Estimates for ideal, clean interfaces

tetragonal Sn (100) deposited on cubic HfN (100) by surrogate r2SCAN+rVV10 -> work of separation W_sep 1.63 J/m^2
α-Ga (111) deposited on orthorhombic Rb2P3 (111) by surrogate r2SCAN+rVV10 (remark: this method failed a lab check: work of separation) -> work of separation W_sep 0.84 J/m^2
Ca (001) on a MnP-structured NiSi (210) substrate by surrogate r2SCAN+rVV10 (remark: this method has passed no lab check, and failed one on pairs that react) -> work of separation W_sep 2.47 J/m^2
face-centered cubic Pd (100) deposited on monoclinic Ag2ZnSiO4 (010) by surrogate r2SCAN+rVV10 (remark: this method failed a lab check: work of separation) -> work of separation W_sep 1.73 J/m^2